Predictions of a model fitted to DFT for real and hypothetical materials:

| Compound | Symmetry | Case | Theory | Remark | Result |
|---|---|---|---|---|---|
| Sc$_4$ZrPd$_2$ | P$\bar{1}$ | - | ML-r2SCAN | - | net moment 0.002 μB/atom |
| Ba$_3$Ra$_3$PuO$_8$ | Fm$\bar{3}$m | - | ML-r2SCAN | - | distance to the next valence band of its spin 0.036 eV |
| MgAg$_2$Au | I4/mmm | - | ML-r2SCAN | - | interband ε2 (2 eV) 3.36 |
| Sc$_2$NiAs$_2$ | P6$_3$/mmc | - | ML-r2SCAN | - | interband ε2 (2 eV) 14.6 |
| Te$_3$PdRu | P2$_1$ | - | ML-r²SCAN+rVV10 | - | interband ε2 (2 eV) 20.7 |
| FeZnGa | P$\bar{3}$m1 | - | ML-r2SCAN | - | spin polarisation of current 52 % |
| ScNbTlIrRu8 | P21/m | - | ML-r2SCAN | - | cohesive energy with spin-orbit coupling 5.74 eV/atom |
| Zr$_3$Ir$_2$NiGa$_3$ | P$\bar{6}$2m | - | ML-r2SCAN | - | permittivity at 633 nm (ε1) 8.6 |
| dimagnesium silicide | Fm$\bar{3}$m | Al-on-Mg substitution, in the growth that favours it most | ML-r²SCAN with HSE06 band edges | further charges may be stable | formation energy with Fermi level at valence band top (charge 0) 0.40 eV |
| SrNiPdGa$_5$ | Imm2 | - | ML-r2SCAN | - | resistivity times mean free path along best axis 13.6 ×10⁻¹⁶ Ω m² |
| C16H12N2ZnO5 | P-1 | - | ML-HSE06 | - | predicted least direct gap 3.80 eV |
| NaCaTi2(HAsS4)2(AsS4) | C2/c | (110) surface | ML-r²SCAN+U | - | predicted gap at face 1.31 eV |
| In8SnBi6 | R-3 | - | ML-r²SCAN+rVV10 | - | bulk over shear modulus 4.46 |
| Cu$_2$GaSnTe$_4$ | R$\bar{3}$m | - | ML-r2SCAN | - | resistivity times mean free path along best axis 27.2 ×10⁻¹⁶ Ω m² |
| Ho$_2$V$_2$C$_3$ | C2/m | neutral C vacancy, C-rich | ML-r2SCAN | 4f moments left out | change of net moment 0.01 μB |
| BaSr$_3$Mg$_3$Ir$_2$ | P2/m | - | ML-r2SCAN | - | longitudinal sound speed 3.08 km/s |
| MnCoPt$_6$ | Cmmm | - | ML-r2SCAN | - | highest plasma frequency 5.43 eV |
| CaYCrS4 | Imma | - | ML-r2SCAN | - | magnon bandwidth 19.9 meV |
| K$_2$BeSnF$_6$ | P1 | - | ML-r²SCAN shifted to the HSE06 gap | - | direct absorption at 589 nm 0.0 per μm |
| R-3c GaF3(01-12) on C2/c ZrMo2O8(11-1) | - | - | ML-r²SCAN+rVV10 with HSE06 band edges | - | conduction offset (film less substrate) 1.16 eV |
| CH$_3$CsN$_2$O | P2$_1$2$_1$2$_1$ | - | ML-r²SCAN+rVV10 | - | vibrational free energy (600 K) 83 meV/atom |
| MgTi2O5 | Cmcm | at 300 K | ML-r²SCAN+U | - | median lifetime (heat carriers) 8.0 ps |
| BaCa$_2$(VO$_4$)$_2$ | R$\bar{3}$ | - | ML-r²SCAN shifted to the HSE06 gap | - | birefringence at long wavelengths 0.0240 |
| CaHf$_2$Al$_3$Pd$_2$Pb$_3$ | Amm2 | - | ML-r2SCAN | - | reflectance (650 nm) 57.3 % |